Surrogate-model predictions

ML-DFT-HSE06 predicts that an iodine–tin defect pair (IN–SnAl) in wurtzite aluminium nitride (remark: shallow levels aren't counted) has a (3+/1+) charge transition level above the VBM of 2.93 eV.

surrogate DFT-HSE06 gives sulfur replacing oxygen complexed with interstitial vanadium in monoclinic hafnium(IV) oxide (P2₁/c) (remark: shallow levels aren't counted) a (3+/2+) charge transition level above the VBM of 2.51 eV.

ML-estimated DFT-HSE06 predicts that a silicon–chlorine defect pair (Si_Al–Clᵢ) in rhombohedral lanthanum aluminium oxide (remark: shallow levels aren't counted) has a (2+/1+) charge transition level above the VBM of 1.94 eV.

ML-predicted DFT-HSE06 gives a phosphorus–scandium defect pair (PHf–ScHf) in hafnium(IV) silicate (I4₁/amd) (remark: shallow levels aren't counted) a (1+/0) charge transition level above the VBM of 0.38 eV.

ML-DFT-HSE06 predicts that Ga on La's site next to Zr on La's site in hexagonal La2O3 (P-3m1) (remark: shallow levels aren't counted) has a (2+/1+) charge transition level above the VBM of 0.35 eV.

ML-estimated DFT-HSE06 predicts that a nitrogen–zirconium defect pair (NS–ZrMo) in molybdenite (moly disulfide) (P6₃/mmc) (remark: shallow levels aren't counted) has a (1-/2-) charge transition level above the VBM of 0.44 eV.

ML-DFT-HSE06 predicts that interstitial hydrogen complexed with interstitial vanadium in rock-salt magnesium monoxide (remark: shallow levels aren't counted) has a (1+/0) charge transition level above the VBM of 4.6 eV.

ML-predicted DFT-HSE06 predicts that a zirconium–cobalt defect pair (Zr_B–Coᵢ) in boron nitride (F-43m) (remark: shallow levels aren't counted) has a (3+/2+) charge transition level above the VBM of 1.09 eV.